Predictions of a model fitted to DFT for known or invented materials (not simulated directly):

Q: What does ML-r2SCAN with HSE06 band edges give for ZrCr2 on InAlAs2(001) (remark: this method failed a lab check)?
A: The electron injection barrier is 0.5 eV.

Task: estimate the ML-r2SCAN with HSE06 band edges result for VCoSi on AlGaN2(0001) (remark: this method failed a lab check).
Answer: electron injection barrier 1.3 eV

Q: What does ML-r2SCAN with HSE06 band edges give for LaNi3 on diamond(111) (remark: this method failed a lab check)?
A: The electron injection barrier is 4.0 eV.

Task: estimate the ML-r2SCAN with HSE06 band edges result for Hf2Au on 4H-SiC(0001) (remark: this method failed a lab check).
Answer: electron injection barrier 1.2 eV

Task: estimate the ML-r2SCAN with HSE06 band edges result for Si(111) covered by V3Pt (remark: this method failed a lab check).
Answer: electron injection barrier 0.5 eV

Q: What does ML-r2SCAN with HSE06 band edges give for CaAu5 on CdTe(001) (remark: this method failed a lab check)?
A: The electron injection barrier is 0.1 eV.

Q: What does ML-r2SCAN with HSE06 band edges give for Hf3Rh5 on 6H-SiC(0001) (remark: this method failed a lab check)?
A: The electron injection barrier is 1.2 eV.

Q: What does ML-r2SCAN with HSE06 band edges give for GaAs(110) covered by Zr2Pd (remark: this method failed a lab check)?
A: The electron injection barrier is 0.5 eV.